# Properties predicted by machine learning for materials that may not exist

When CdS/AlP0.4375Sb0.5625 on InAs(001) is calculated with ML-HSE06+SOC (remark: this method failed a lab check), the conduction-band edge of the second layer above that of the first layer is 0.66 eV.
When the HgMgSe (25% Hg)–Hg₀.₄₃₇₅Cd₀.₁₂₅Mg₀.₄₃₇₅Se heterointerface, (001) orientation, at the in-plane lattice constant of ZnTe is calculated with ML-HSE06+SOC (remark: this method failed a lab check), the conduction-band edge of the second layer above that of the first layer is -0.48 eV.
We ran ML-HSE06+SOC on the InAlAs (68.75% In)–AlGaSb (31.25% Al) heterointerface, (110) orientation, at the in-plane lattice constant of ZnS₀.₂₅Te₀.₇₅ (remark: this method failed a lab check) and found that its conduction-band edge of the second layer above that of the first layer is 0.58 eV.
When the Si–GaAsSb (50% Sb) heterointerface, (001) orientation, at the in-plane lattice constant of Si₀.₉₃₇₅Ge₀.₀₆₂₅ is calculated with ML-HSE06+SOC (remark: this method failed a lab check), the conduction-band edge of the second layer above that of the first layer is 0.42 eV.
When the In₀.₆₂₅Ga₀.₃₇₅As₀.₁₂₅P₀.₈₇₅–Al₀.₂₅Ga₀.₇₅As₀.₂₅P₀.₇₅ heterointerface, (001) orientation, at the in-plane lattice constant of GaAs is calculated with ML-HSE06+SOC (remark: this method failed a lab check), the conduction-band edge of the second layer above that of the first layer is 0.13 eV.
We ran ML-HSE06+SOC on the In₀.₃₇₅Ga₀.₆₂₅As₀.₃₁₂₅P₀.₆₈₇₅–AlP heterointerface, (001) orientation, at the in-plane lattice constant of GaP (remark: this method failed a lab check) and found that its conduction-band edge of the second layer above that of the first layer is -0.43 eV.
We ran ML-HSE06+SOC on the GaAsP (12.5% P)–ZnSe heterointerface, (110) orientation, at the in-plane lattice constant of GaP (remark: this method failed a lab check) and found that its conduction-band edge of the second layer above that of the first layer is 0.02 eV.
We ran ML-HSE06+SOC on Al0.5625Ga0.4375Sb/Al0.6875Ga0.3125As0.25Sb0.75 on Al0.625Ga0.375Sb(001) (remark: this method failed a lab check) and found that its conduction-band edge of the second layer above that of the first layer is -0.11 eV.
We ran ML-HSE06+SOC on the Ge–InAsP (37.5% P) heterointerface, (110) orientation, at the in-plane lattice constant of Ge (remark: this method failed a lab check) and found that its conduction-band edge of the second layer above that of the first layer is -0.33 eV.
When Ge/Al0.125Ga0.875As0.8125P0.1875 on GaAs(110) is calculated with ML-HSE06+SOC (remark: this method failed a lab check), the conduction-band edge of the second layer above that of the first layer is 0.14 eV.
We ran ML-HSE06+SOC on the Hg₀.₂₅Zn₀.₇₅S₀.₅Te₀.₅–In₀.₁₈₇₅Ga₀.₈₁₂₅As₀.₂₅P₀.₇₅ heterointerface, (001) orientation, at the in-plane lattice constant of GaAs (remark: this method failed a lab check) and found that its conduction-band edge of the second layer above that of the first layer is 0.29 eV.
We ran ML-HSE06+SOC on the GaAsSb (75% Sb)–AlAsSb (81.25% Sb) heterointerface, (001) orientation, at the in-plane lattice constant of In₀.₆₈₇₅Ga₀.₃₁₂₅P (remark: this method failed a lab check) and found that its conduction-band edge of the second layer above that of the first layer is -0.14 eV.
When the InGaAs (62.5% In)–In₀.₃₇₅Al₀.₁₈₇₅Ga₀.₄₃₇₅As heterointerface, (001) orientation, at the in-plane lattice constant of ZnTe is calculated with ML-HSE06+SOC (remark: this method failed a lab check), the conduction-band edge of the second layer above that of the first layer is 0.30 eV.
We ran ML-HSE06+SOC on the InGaP (50% In)–In₀.₀₆₂₅Ga₀.₉₃₇₅As₀.₁₈₇₅P₀.₈₁₂₅ heterointerface, (001) orientation, at the in-plane lattice constant of In₀.₈₇₅Al₀.₁₂₅P (remark: this method failed a lab check) and found that its conduction-band edge of the second layer above that of the first layer is -0.05 eV.
We ran ML-HSE06+SOC on the AlSb–Al₀.₃₇₅Ga₀.₆₂₅As₀.₃₇₅Sb₀.₆₂₅ heterointerface, (001) orientation, at the in-plane lattice constant of InP (remark: this method failed a lab check) and found that its conduction-band edge of the second layer above that of the first layer is 0.06 eV.
When the CdSSe (50% Se)–In₀.₈₇₅Al₀.₁₂₅As₀.₉₃₇₅Sb₀.₀₆₂₅ heterointerface, (110) orientation, at the in-plane lattice constant of InP is calculated with ML-HSE06+SOC (remark: this method failed a lab check), the conduction-band edge of the second layer above that of the first layer is 0.05 eV.